Every entry in this file is a machine-learned estimate of what the listed functional would return, not a calculated or measured result. Some random noise has been added.

The table lists the estimated HSE06 binding energy (positive if they attract) (between neutral defects) for magnesium incorporated on the gallium sublattice next to hafnium in an interstitial position in beta-gallia (#12) as 5.3 eV.
The segregation energy (minimum dopant energy over interface sites minus its energy within the semiconductor) that estimated r2SCAN assigns to a-Ta0.7La0.3O2.2 on Si(001) with Bi substituting for Si at the interface (remark: an idealized interface; a learned potential made the glass) is -0.4 eV.
At the estimated HSE06 level, the binding energy (positive if they attract) (between neutral defects) for an interstitial zinc atom adjacent to an interstitial hafnium atom (Zn_i–Hf_i) in MgO (Fm-3m, cubic) is 4.2 eV.
Property: total complex binding energy (summed formation energies of the neutral constituents minus that of the neutral cluster); system: the Te2Al2V cluster in Si; estimated HSE06 value: 7.2 eV.
For reference, the estimated r2SCAN relaxed separation work (lower of the values for leaving the impurity on the film or on the substrate) for the Ag(001)/Ti-ended Ti2SC(0001) interface with 0.85 ML of N (remark: not checked against measurements) is 1.13 J/m².
Our estimated r2SCAN estimate of the dopant segregation energy (best interface site relative to the semiconductor interior, negative if the interface is preferred) for an interface between Ta2AlC (MAX phase) and Si(111) containing Se substituting for Si (remark: an idealized interface) is about -2.1 eV.
Checked the estimated r2SCAN relaxed separation energy per unit area for Pd2Si(11-21) covered first with an amount of S equivalent to 1.71 ML and then with Sb(0001) (remark: not checked against measurements) and got 0.00 J/m².
Estimated E_bind (positive if bound) for neutral pair from neutral constituents for Sr on Ge's site next to interstitial Cr in rutile GeO2 (P42/mnm) (estimated HSE06): 5.5 eV.
For Se occupying one Si site at the buried interface of Cd (hcp)-covered Si(111) (remark: an idealized interface), the segregation energy per atom (most stable interface position minus a position inside the semiconductor) expected from estimated r2SCAN is -2.1 eV.
